a-Hf₀.₅₈Y₀.₄₂O₁.₇₉ was studied in ML-r2SCAN+rVV10 (remark: a learned potential made the glass), where its ρ equals 7.74 g/cm^3.